Machine-learning estimates, not calculations

Formula	Symmetry	Case	Method	Remark	Result
Y3Al5O12	Ia-3d	Cl_O with a neighbouring V_O, q = +3, garnet	ML-r2SCAN	-	energy barrier for diffusion (excluding formation) 1.91 eV
cubic BN	-	C at a site normally held by N with a single F interstitial as its nearest neighbour	ML-predicted HSE06	-	binding energy (Fermi level at the valence band's top) 1.98 eV
wurtzite AlN	P63mc	Zr_Al substitution beside iron at an aluminum site	ML-HSE06	-	charge-conserving binding energy for Fe_Al(-1) + Zr_Al(-1) → Fe_Al–Zr_Al(-2) 0.38 eV
4H-SiC	-	Be atom occupying a C site paired with a N interstitial	ML-HSE06	-	pair binding energy for a Fermi level at mid-gap 2.26 eV
wurtzite GaN	-	Cl_N-Lu_Ga pair	ML-HSE06	-	binding energy for all-neutral constituents 0.15 eV
Ge-I	-	one O atom in an interstitial position paired with the Na interstitial at nearest-neighbour distance	ML-estimated HSE06	-	binding energy (positive if they attract) (Fermi level at mid-gap) 0.37 eV
rutile TiO2	-	Li at an interstitial site directly beside interstitial Cr	estimated HSE06	-	fixed-charge binding energy for Cr_i(0) + Li_i(+1) → Cr_i–Li_i(+1) 0.17 eV
Cu2O	Pn-3m	nearest-neighbour configuration of Mn at an interstitial site and La substituting for Cu	ML-HSE06	shallow levels aren't counted	position of the +2/+1 level above the VBM 0.65 eV
CaF2	Fm-3m	complex of Ni on the Ca site and interstitial Ni	ML-estimated HSE06	-	binding energy in the neutral charge state 1.18 eV
monoclinic HfO2	P21/c	substitutional Mo on the Hf sublattice next to Sr in place of one Hf atom	ML-predicted HSE06	-	energy released by the reaction Mo_Hf(0) + Sr_Hf(-2) → Mo_Hf–Sr_Hf(-2) 0.18 eV
BeO	-	interstitial Ta atoms carrying total charge +2, wurtzite	ML-predicted HSE06	-	rate-limiting migration barrier 2.09 eV
wurtzite ZnO	-	extra F atom between lattice sites paired with Na substituting for Zn at nearest-neighbour distance	surrogate HSE06	-	charge-conserving binding energy for Na_Zn(-1) + F_i(0) → Na_Zn–F_i(-1) 0.74 eV
2H-MoS2	-	B on Mo's site next to F on S's site	surrogate HSE06	-	binding energy (Fermi level at the conduction band's bottom) 1.28 eV
Si	-	pair made of a Cr interstitial defect and a vanadium interstitial defect	ML-HSE	-	E_bind (Fermi energy at the conduction band edge, isolated defects minus complex) 1.11 eV
bixbyite Sc2O3	-	interstitial Ni beside S on the O site	surrogate HSE06	-	charge-neutral pair binding energy 0.54 eV
La2O3	P-3m1	vanadium migration by the interstitial mechanism, hexagonal, charge +3	estimated HSE06	-	migration barrier 1.65 eV
cubic diamond (C)	-	interstitial H beside K on the C site	surrogate HSE06	-	pair binding energy (K_C(+1) + H_i(+1) → K_C–H_i(+2)) 2.44 eV
cubic GaAs	-	La_Ga-W_Ga complex	ML-estimated HSE06	shallow levels aren't counted	transition level above valence band (+2/+1) 0.38 eV
HfZrO4	Pc	Na-on-Hf substitution in the first coordination shell of P occupying one O site, an ordered alloy	ML-predicted HSE06	-	charge-conserving binding energy for Na_Hf(-3) + P_O(+5) → Na_Hf–P_O(+2) 3.86 eV
monoclinic ZrO2	P21/c	1NN complex of one S atom in place of a host O atom with substitutional Lu on the Zr site	surrogate HSE06	-	binding energy in the neutral charge state 1.39 eV
YF3	Pnma	Br_i [+3], orthorhombic	ML-HSE06	-	migration barrier 1.65 eV
zinc-blende GaP	-	substitutional Cl on the P sublattice beside a Ba atom occupying a Ga site	estimated HSE06	-	energy gain upon Ba_Ga(-1) + Cl_P(+1) → Ba_Ga–Cl_P(0) 1.11 eV
theta-Al2O3	-	Sc substituting for Al with an empty O lattice site as its nearest neighbour	ML-HSE06	-	charge-conserving binding energy for Sc_Al(0) + v_O(+2) → Sc_Al–v_O(+2) 0.2 eV
zinc-blende ZnTe	-	1NN complex of a single Cu atom replacing Zn with an interstitial Cu atom	ML-predicted HSE06	-	binding energy with the Fermi level at the valence band's top 0.3 eV